Predictions of a model fitted to DFT for materials that may not exist (not calculations):

When PdGa₂Te₄ in I4/m, tetragonal is calculated with ML-rev-vdW-DF2, the estimated band gap is 0.33 eV.
When Sr₇CaMnTe₉ in P1, triclinic is calculated with ML-r2SCAN+rVV10, the hole mass is 1.63 m_e.
We ran ML-r2SCAN on the (001) surface of Sr2Mn3RuRh4 in I4/mmm and found that its work function is 2.11 eV.
When CaZrTa₂RuO₁₁ (011̄) in P1̄, triclinic (from the bulk band edges) is calculated with ML-HSE06, the ionization potential is 7.64 eV.